# Machine-learning estimates (not simulated directly)

MnPd5Zn6 in Cmcm was studied in ML-r²SCAN, where its bulk modulus equals 145 GPa.

Y3Sc6Ge8B in P-6m2 was studied in ML-r²SCAN, where its bulk modulus equals 89 GPa.